Surrogate-model predictions (not simulated directly).

- ScVO4 (space group I41/a), F on O's site: ML-HSE06 (remark: further charges may be stable) donor level (+1/0) above E_v 2.2 eV
- orthorhombic P3Tc (space group Pnma), point defect P_{i}: ML-r2SCAN with HSE06 band edges (remark: further charges may be stable) donor level (+1/0) above E_v 0.8 eV
- orthorhombic AlF6Li3 (space group Pna2_1), point defect Al_{i}: ML-HSE06 (remark: further charges may be stable) donor level (+1/0) above E_v 8.5 eV
- cubic Ag3NbS4 (space group P-43m), point defect F_{S}: ML-HSE06 (remark: further charges may be stable) donor level (+1/0) above E_v 1.4 eV
- orthorhombic O3ScY (space group Ibca), point defect Cl_{O}: ML-r2SCAN with HSE06 band edges (remark: further charges may be stable) donor level (+1/0) above E_v 4.7 eV
- orthorhombic CrCuS4Zr (space group Imma), point defect S_{i}: ML-r2SCAN+rVV10 with HSE06 band edges (remark: further charges may be stable) donor level (+1/0) above E_v 0.4 eV
- tetragonal BeGeP2 (space group I-42d), point defect Sb_{Ge}: ML-r2SCAN with HSE06 band edges (remark: further charges may be stable) donor level (+1/0) above E_v 1.5 eV
- cubic Cd4SeTe3 (space group P-43m), point defect F_{Te}: ML-HSE06 (remark: further charges may be stable) donor level (+1/0) above E_v 1.4 eV
- InGaS3 (space group Cmc21), Sm on Ga's site: ML-r2SCAN+rVV10 with HSE06 band edges (remark: further charges may be stable; 4f levels left out) donor level (+1/0) above E_v 0.4 eV
- Ga3AlSb4 (space group I-42m), Si on Ga's site: ML-DD-RSH-CAM (remark: further charges may be stable) donor level (+1/0) above E_v 1.2 eV
- monoclinic CuLaSe2 (space group P2_1/c), point defect Zn_{Cu}: ML-HSE06 (remark: further charges may be stable) donor level (+1/0) above E_v 1.7 eV
- tetragonal AgAlSe2 (space group I-42d), point defect Sr_{Ag}: ML-r2SCAN with HSE06 band edges (remark: further charges may be stable) donor level (+1/0) above E_v 2.3 eV